Estimates, from a fitted model

# ML-estimated forbidden gap [electron volts]; ML-estimated volume per atom [Å³]; ML-estimated enthalpy of formation [eV atom⁻¹]
Sr0.3Ca0.3Mn0.12MoPb0.28O4, 2.6, 14.13, -2.32
Ce1 Cs2 O8 P2, 2.7, 17.98, -2.93
Mg2SmTaO6, 4.7, 11.67, -3.33
orthorhombic perovskite HoGaO3, 5.4, 11.05, -3.13
LiGa0.4In0.6Te2, 1.8, 30.7, -0.70
As4 Ga4 Hg1 S1, 1.1, 23.0, -0.40
Ce1 Na1 Se4, 1.4, 26.5, -1.33
K1 Se4 Y1, 1.8, 27.3, -1.34
Lu1 O9 Yb3 Zn3, 3.8, 12.63, -3.00
CsPSe2, 2.1, 33.7, -0.71
Gd2SiO5 (gadolinium oxyorthosilicate), 6.4, 13.29, -3.66
Ag2 Hg1 S4 Sn1, 1.4, 24.3, -0.30
Hf1 Na2 S4 Sr1, 3.4, 23.2, -1.87
Cs3La0.88Nd0.12Cl6, 6.5, 40.2, -2.44
GaAs0.05P0.95, 2.2, 20.4, -0.51
As16.42Si3.4Ti0.6, 0.79, 22.3, -0.10
Rb0.22La0.78HMoO4, 2.2, 13.13, -2.38
Ag1.6Cu1.4PS4, 2.4, 19.41, -0.34
Cl5 Cs2 I1 Pb1 [Fm-3m], 2.5, 34.5, -1.50
Gd1 Hg1 Rb1 S3, 3.1, 26.7, -1.48
Ga6 Ge1 K1 Se13 Sm1, 2.2, 26.1, -0.95
Ga1 P1 Sr1 [P4/nmm], 0.9, 24.3, -0.84
B0.58In0.42As [F-43m], 1.0, 18.55, -0.02
K0.21Na0.79NbO3, 3.4, 12.47, -2.72
Br1 O7 Sb5, 2.9, 18.31, -1.39
Cr1 Ga1 O3, 3.1, 9.72, -2.31
Al1 K3 P4 Sr3, 1.7, 29.1, -0.94
CsTi0.28W1.72O6 [Fd-3m], 3.3, 15.54, -2.38
Ba2 Cu3 Na1 Se5, 0.42, 23.9, -1.12
Cu0.1Ag0.9Bi3S5, 0.79, 24.6, -0.30
Ge4 Ni3 O12 Sr1, 3.5, 11.06, -1.94
NaEuSe2, 1.4, 26.2, -1.75